Estimated by a model fitted to DFT

We ran surrogate r2SCAN+rVV10 on Fm-3m Au(100) on P63/mmc Pt2B(10-10) and found that its ideal work of separation (W_sep) is 2.64 J m-2.
We ran surrogate r2SCAN+rVV10 on the Ti-ended orthorhombic perovskite-structured CaTiO3(010)–CuZn(110) interface (remark: this method failed a lab check: a work of adhesion's change between two substrates) and found that its separation work is 0.91 J m-2.
We ran surrogate r2SCAN+rVV10 on a SrCN2(01-12)/AlGaAs2(001) [zincblende (100)] stack and found that its ideal work of separation (W_sep) is 0.79 J m-2.
When a Nb2GaC(0001)/ThTe(110) stack is calculated with surrogate r2SCAN+rVV10, the ideal work of separation (W_sep) is 2.89 J m-2.
When P21/c MoO2(10-1) on Pm-3m YAg(110) is calculated with surrogate r2SCAN+rVV10, the ideal work of separation (W_sep) is 2.72 J m-2.
We ran surrogate r2SCAN+rVV10 on a FeAl6(100)/CaCl2(010) stack (remark: this method failed a lab check: work of separation) and found that its ideal work of separation (W_sep) is 0.46 J m-2.
We ran surrogate r2SCAN+rVV10 on a Co2Al9(001)/Ag2ZnSnS4(001) stack (remark: this method failed a lab check: work of separation) and found that its ideal work of separation (W_sep) is 1.35 J m-2.
We ran surrogate r2SCAN+rVV10 on a ThCl4(101)/KCuO2(010) stack and found that its ideal work of separation (W_sep) is 0.19 J m-2.
When a Hf3Si2(100)/PaAs(100) stack is calculated with surrogate r2SCAN+rVV10, the ideal work of separation (W_sep) is 2.25 J m-2.
We ran surrogate r2SCAN+rVV10 on R-3m PtTe(0001) on P42/mnm IrO2(101) and found that its ideal work of separation (W_sep) is 0.87 J m-2.
We ran surrogate r2SCAN+rVV10 on a Cr(111)/ferroelectric orthorhombic HfO2(110) stack (remark: this method failed a lab check: work of separation) and found that its ideal work of separation (W_sep) is 2.46 J m-2.
When a Cr3C2(001)/La3TaO7(100) stack is calculated with surrogate r2SCAN+rVV10 (remark: this method failed a lab check: work of separation), the ideal work of separation (W_sep) is 1.4 J m-2.
When a hexagonal La(0001)/RuP2(010) stack is calculated with surrogate r2SCAN+rVV10 (remark: this method failed a lab check: work of separation), the ideal work of separation (W_sep) is 2.78 J m-2.
When a W5Si3(101)/TiAl(101) stack is calculated with surrogate r2SCAN+rVV10, the ideal work of separation (W_sep) is 4.2 J m-2.
When a ZnTiO3(0001)/Li3As(10-10) stack is calculated with surrogate r2SCAN+rVV10, the ideal work of separation (W_sep) is 1.43 J m-2.
When a Hf2N2S(01-11)/Te(10-10) stack is calculated with surrogate r2SCAN+rVV10, the ideal work of separation (W_sep) is 0.47 J m-2.